# Learned estimates of DFT results for known or invented materials

Calculations on BaRuTe2 [I4/mmm] with ML-r2SCAN+rVV10 yield an estimated energy band gap of 0.00 eV. Calculations on Cs2Yb2SbAs [P4mm] with ML-r2SCAN+rVV10 yield an electron effective mass of 0.59 m_e.